Estimated by a model fitted to DFT

At the ML-estimated r²SCAN+rVV10 level, a tetragonal TaO2(100)/bcc Li(100) stack shows a work of separation of 1.21 J/m².